Read every value below as a machine-learned estimate of what the stated method would give, not as a calculation or measurement. Some random noise has been added.

Method: surrogate HSE06; property: pair dissociation energy (energy needed to split the neutral pair into isolated neutral defects); structure: vanadium at an interstitial site adjacent to the S_O substitutional defect in GeO2 (P42/mnm); value: about 0.20 eV.
Based on surrogate HSE06, the neutral-pair binding energy (positive when the pair is more stable than its separate neutral parts) for a defect pair in GeO2 (P42/mnm) with an interstitial Zn atom next to an interstitial Sc atom is estimated at -0.22 eV.
The surrogate HSE06 data give the neutral complex binding energy for hexagonal La2O3 with Pd occupying one La site sitting right next to a single La vacancy as -0.70 eV.
Property: pair dissociation energy (energy needed to split the neutral pair into isolated neutral defects); system: the first-neighbour pair formed by an interstitial Ti atom and P substituting for As in InGaAs2 (P-4m2); surrogate HSE06 value: 0.7 eV.
Surrogate HSE06 puts the complex binding energy (sum of the two neutral formation energies minus that of the neutral pair) for a single B interstitial adjacent to Y on the Ce sublattice in fluorite CeO2 at 1.4 eV.
For Au occupying one Si site and an interstitial Pd atom on neighbouring sites in 4H-SiC, the binding energy (drop in energy from two distant neutral defects to one neutral pair) expected from surrogate HSE06 is 3.5 eV.
For the first-neighbour pair formed by the Nb-on-Ca substitution and Br occupying one F site in fluorite CaF2 (remark: all defects neutral), the pair binding energy at the surrogate HSE06 level of theory is -0.5 eV.
The surrogate HSE06 value of the binding energy (cost of moving the two defects far apart, all species neutral) for the 1NN complex of an extra Cr atom between lattice sites with the Ag_B substitutional defect in BN (P63/mmc) is about 6.03 eV.
Within the surrogate HSE06 approximation, the neutral complex binding energy for a defect pair in monolayer WS2 with an extra F atom on the monolayer next to one Zr atom adsorbed on the sheet takes the value 5.48 eV.
Based on surrogate HSE06, the defect binding energy (pair and separate parts all uncharged, positive means bound) for the 1NN complex of Co at an interstitial site with W at an interstitial site in litharge-type SnO is estimated at 1.0 eV.
Within surrogate HSE06, the association energy (energy released on pairing, with all species neutral) for Cl on the O sublattice in the first coordination shell of Mo at a site normally held by N in Si2N2O (Cmc21) comes to 4.2 eV.
